Machine-learning estimates, not calculations

Within surrogate r2SCAN+rVV10, cubic TmAu(111) with a cubic InTe(110) overlayer is found to have a work of separation of 1.97 J/m^2.
Within surrogate r2SCAN+rVV10, cubic LaPt2(111) with a hexagonal Pd2Ge(11-21) overlayer is found to have a work of separation of 2.9 J/m^2.
Within surrogate r2SCAN+rVV10, cubic ZnS(110) with a rhombohedral LaCuO3(11-20) overlayer (remark: this method failed a lab check: work of separation) is found to have a work of separation of 1.12 J/m^2.
rhombohedral BaSnF6(01-12) with a cubic YNi2(100) overlayer was studied in surrogate r2SCAN+rVV10 (remark: this method failed a lab check: work of separation), where its work of separation equals 3.08 J/m^2.
cubic PrN(100) with a cubic GaAs(100) overlayer was studied in surrogate r2SCAN+rVV10, where its work of separation equals 1.1 J/m^2.
Imm2 Cu2GeTe3(101) on P63mc ZnS(10-10) was studied in surrogate r2SCAN+rVV10 (remark: this method failed a lab check: work of separation), where its work of separation equals 0.55 J/m^2.
Within surrogate r2SCAN+rVV10, orthorhombic Sb2S3(101) with a tetragonal In(110) overlayer (remark: this method failed a lab check: work of separation) is found to have a work of separation of 0.5 J/m^2.
cubic Rb2TeCl6(111) with a hexagonal AlN(0001)A overlayer was studied in surrogate r2SCAN+rVV10, where its work of separation equals 0.46 J/m^2.
orthorhombic Ca3GeO(121) with a hexagonal Os(10-10) overlayer was studied in surrogate r2SCAN+rVV10 (remark: this method failed a lab check: work of separation), where its work of separation equals 2.17 J/m^2.
cubic ZnGa2O4(100) with an orthorhombic BaNb2O6(001) overlayer was studied in surrogate r2SCAN+rVV10, where its work of separation equals 1.84 J/m^2.
Within surrogate r2SCAN+rVV10, Ce(001) on a V-terminated V2AlC(0001) (211 MAX structure) substrate (remark: this method has passed no lab check, and failed one on pairs that react) is found to have a work of separation of 3.28 J/m^2.
Within surrogate r2SCAN+rVV10, cubic Rh(111) with a cubic PrHg(111) overlayer is found to have a work of separation of 3.54 J/m^2.
cubic ThSe(100) with a tetragonal Zr9S2(001) overlayer was studied in surrogate r2SCAN+rVV10, where its work of separation equals 1.86 J/m^2.
rhombohedral AgInO2(01-12) with a tetragonal LaOCl(001) overlayer was studied in surrogate r2SCAN+rVV10, where its work of separation equals 0.46 J/m^2.
orthorhombic Bi2SiO5(100) with a cubic Cu(100) overlayer was studied in surrogate r2SCAN+rVV10 (remark: this method failed a lab check: work of separation), where its work of separation equals 1.33 J/m^2.
Within surrogate r2SCAN+rVV10, cubic Fe(110) with a cubic Nb3Sn(100) overlayer is found to have a work of separation of 3.84 J/m^2.